radium nickel oxide (RaNiO2) [Cmcm, No. 63], oxygen interstitial migration, ion charge: -2, path: the easiest
functional: ML-HSE06 on a learned potential's paths
migration energy barrier: 1.39 eV

rhombohedral NaInSe2(10-14)/tetragonal SrWO4(001) interface
functional: ML-r²SCAN+rVV10 with HSE06 band edges
VBO (NaInSe2 relative to SrWO4): 2.86 eV

Mg2NiPd9 [P4/mmm], (105) surface
functional: ML-r²SCAN
γ_surf: 1.50 J/m2

monolayer h-BN on PdBi2
functional: ML-r²SCAN+rVV10 with HSE06 band edges
remark: this method failed a lab check
n-type SBH: 2.48 eV

vanadium rhenium gold nitride (V2ReAu3N6) [P-3, No. 147], neutral vacant gold site, μ_Au at the Au-rich limit
functional: ML-r²SCAN
ΔEf: 0.34 eV

(100)-oriented ZnAl2GeN4 surface [Pc, No. 7]
functional: ML-r²SCAN
γ_surf: 2.21 J/m2

Ga(BO4)2 [C2/m, No. 12]
functional: ML-HSE06
high-frequency dielectric constant: 2.79

InGaAs2(001)/VCoSi interface
functional: ML-r²SCAN
interface energy E_int: 1.70 J/m2

Sr6Al16NiAg15 intermetallic [P4/mmm, No. 123], (101) face
functional: ML-r²SCAN
vacuum work function: 3.63 eV

GdB2 on F-terminated diamond(111)
functional: ML-r²SCAN with HSE06 band edges
remark: this method failed a lab check; 4f levels left out
n-type SBH: 0.72 eV

Pnnm CuSe2(101) on P63mc MgTe(10-10)
functional: ML-r²SCAN+rVV10 with HSE06 band edges
remark: this method failed a lab check
n-type SBH: 2.30 eV

HfPdCu4 intermetallic [F-43m, No. 216], (211) face
functional: ML-RPBE
RPBE adsorption energy of CO: -1.34 eV

cobalt aluminum sulfide (CoAl2S4) [Fd-3m, No. 227], (210) face
functional: ML-PBEsol
γ_surf: 0.77 J/m2

amorphous gallium-arsenic-selenium (11 at.% Ga, 13 at.% As and 76 at.% Se)
functional: ML-r²SCAN+D3
remark: a learned potential made the glass
formation energy per atom (ΔEf): -0.12 eV/atom

Ta(110)/single-layer HfSe2 contact
functional: ML-r²SCAN+rVV10
work of separation without relaxation: 1.86 J/m2

(0001)-oriented Tm3O4F surface [R-3m, No. 166]
functional: ML-r²SCAN
remark: 4f levels left out
ionisation energy: 6.64 eV